formula, method, remark, result
"BiScO3/SrSnO3 heterostructure, strained to AgNbO3 (001)", an ML model of a dielectric-dependent hybrid with spin–orbit coupling, this method failed a lab check, ΔEv (BiScO3 relative to SrSnO3) 1.6 eV
"β-Ga2O3/β-AlInxGa1−xO3 (x = 0.25) heterostructure, strained to β-Al0.75Ga1.25O3 (010)", an ML model of a dielectric-dependent hybrid with spin–orbit coupling, this method failed a lab check, ΔEv (β-Ga2O3 relative to β-AlIn0.25Ga0.75O3) 0.1 eV
β-AlIn0.25Ga0.75O3/β-Al0.25In0.5Ga1.25O3 on β-Al0.5Ga1.5O3(001), an ML model of a dielectric-dependent hybrid with spin–orbit coupling, this method failed a lab check, ΔEv (β-AlIn0.25Ga0.75O3 relative to β-Al0.25In0.5Ga1.25O3) -0.4 eV
"BaxPb1−xHfO3 (x = 0.5)/SrHfO3 heterostructure, strained to KTaO3 (001)", an ML model of a dielectric-dependent hybrid with spin–orbit coupling, this method failed a lab check, ΔEv (Ba0.5Pb0.5HfO3 relative to SrHfO3) 1.0 eV
"LaScO3/SrxCa1−xZrO3 (x = 0.5) heterostructure, strained to Ba0.5Pb0.5TiO3 (001)", an ML model of a dielectric-dependent hybrid with spin–orbit coupling, this method failed a lab check, ΔEv (LaScO3 relative to Sr0.5Ca0.5ZrO3) 0.6 eV
"β-(AlxGa1−x)2O3 (x = 0.625)/β-(AlxGa1−x)2O3 (x = 0.25) heterostructure, strained to β-Al0.25Ga1.75O3 (001)", an ML model of a dielectric-dependent hybrid with spin–orbit coupling, this method failed a lab check, ΔEv (β-Al1.25Ga0.75O3 relative to β-Al0.5Ga1.5O3) -0.2 eV
"BaHfxGe1−xO3 (x = 0.75)/PbZrxSn1−xO3 (x = 0.75) heterostructure, strained to La0.5Y0.5ScO3 (001)", an ML model of a dielectric-dependent hybrid with spin–orbit coupling, this method failed a lab check, ΔEv (BaHf0.75Ge0.25O3 relative to PbZr0.75Sn0.25O3) -1.0 eV
"β-(InxGa1−x)2O3 (x = 0.125)/β-(AlxIn1−x)2O3 (x = 0.75) heterostructure, strained to β-Ga2O3 (010)", an ML model of a dielectric-dependent hybrid with spin–orbit coupling, this method failed a lab check, ΔEv (β-In0.25Ga1.75O3 relative to β-Al1.5In0.5O3) 0.2 eV
"BaSnO3/YScxLu1−xO3 (x = 0.5) heterostructure, strained to PbHf0.25Sn0.75O3 (001)", an ML model of a dielectric-dependent hybrid with spin–orbit coupling, this method failed a lab check, ΔEv (BaSnO3 relative to YSc0.5Lu0.5O3) -0.9 eV
BaTiO3/LaAl0.5Lu0.5O3 on PbTiO3(001), an ML model of a dielectric-dependent hybrid with spin–orbit coupling, this method failed a lab check, ΔEv (BaTiO3 relative to LaAl0.5Lu0.5O3) 0.0 eV
β-Al0.75In0.25GaO3/β-Al0.5In0.25Ga1.25O3 on β-In0.25Ga1.75O3(010), an ML model of a dielectric-dependent hybrid with spin–orbit coupling, this method failed a lab check, ΔEv (β-Al0.75In0.25GaO3 relative to β-Al0.5In0.25Ga1.25O3) -0.1 eV
"β-Al0.5In0.25Ga1.25O3/β-(AlxIn1−x)2O3 (x = 0.75) heterostructure, strained to β-Ga2O3 (010)", an ML model of a dielectric-dependent hybrid with spin–orbit coupling, this method failed a lab check, ΔEv (β-Al0.5In0.25Ga1.25O3 relative to β-Al1.5In0.5O3) 0.3 eV
"SrSnxTi1−xO3 (x = 0.5)/LaAlxSc1−xO3 (x = 0.25) heterostructure, strained to PbTiO3 (001)", an ML model of a dielectric-dependent hybrid with spin–orbit coupling, this method failed a lab check, ΔEv (SrSn0.5Ti0.5O3 relative to LaAl0.25Sc0.75O3) -0.4 eV
"LaInO3/SrZrxTi1−xO3 (x = 0.25) heterostructure, strained to BiScO3 (001)", an ML model of a dielectric-dependent hybrid with spin–orbit coupling, this method failed a lab check, ΔEv (LaInO3 relative to SrZr0.25Ti0.75O3) 0.1 eV
"BaSnxTi1−xO3 (x = 0.25)/LaAlxLu1−xO3 (x = 0.25) heterostructure, strained to KNbO3 (001)", an ML model of a dielectric-dependent hybrid with spin–orbit coupling, this method failed a lab check, ΔEv (BaSn0.25Ti0.75O3 relative to LaAl0.25Lu0.75O3) -0.6 eV
"NaSbO3/NaxAg1−xTaO3 (x = 0.5) heterostructure, strained to GdScO3 (001)", an ML model of a dielectric-dependent hybrid with spin–orbit coupling, this method failed a lab check, ΔEv (NaSbO3 relative to Na0.5Ag0.5TaO3) -1.0 eV
BaSnO3/LaAl0.5Y0.5O3 on SrTiO3(001), an ML model of a dielectric-dependent hybrid with spin–orbit coupling, this method failed a lab check, ΔEv (BaSnO3 relative to LaAl0.5Y0.5O3) -0.6 eV
"NaSbO3/KxNa1−xNbO3 (x = 0.5) heterostructure, strained to GdScO3 (001)", an ML model of a dielectric-dependent hybrid with spin–orbit coupling, this method failed a lab check, ΔEv (NaSbO3 relative to K0.5Na0.5NbO3) -0.6 eV
"β-AlxIn1−xGaO3 (x = 0.75)/β-(AlxGa1−x)2O3 (x = 0.375) heterostructure, strained to β-Al0.25Ga1.75O3 (001)", an ML model of a dielectric-dependent hybrid with spin–orbit coupling, this method failed a lab check, ΔEv (β-Al0.75In0.25GaO3 relative to β-Al0.75Ga1.25O3) 0.0 eV
"PbZrO3/SrxPb1−xZrO3 (x = 0.5) heterostructure, strained to LaSc0.75In0.25O3 (001)", an ML model of a dielectric-dependent hybrid with spin–orbit coupling, this method failed a lab check, ΔEv (PbZrO3 relative to Sr0.5Pb0.5ZrO3) 0.0 eV
"NaSbO3/Ba0.5Sr0.5Ti0.25Ge0.75O3 heterostructure, strained to PbTiO3 (001)", an ML model of a dielectric-dependent hybrid with spin–orbit coupling, this method failed a lab check, ΔEv (NaSbO3 relative to Ba0.5Sr0.5Ti0.25Ge0.75O3) -0.9 eV
AgTaO3/SrHfO3 on LaScO3(001), an ML model of a dielectric-dependent hybrid with spin–orbit coupling, this method failed a lab check, ΔEv (AgTaO3 relative to SrHfO3) 1.1 eV
BaSn0.5Ti0.5O3/CaZrO3 on SrHfO3(001), an ML model of a dielectric-dependent hybrid with spin–orbit coupling, this method failed a lab check, ΔEv (BaSn0.5Ti0.5O3 relative to CaZrO3) 0.3 eV
"PbGeO3/Sr0.5Ca0.5Hf0.25Sn0.75O3 heterostructure, strained to NdGaO3 (001)", an ML model of a dielectric-dependent hybrid with spin–orbit coupling, this method failed a lab check, ΔEv (PbGeO3 relative to Sr0.5Ca0.5Hf0.25Sn0.75O3) 1.4 eV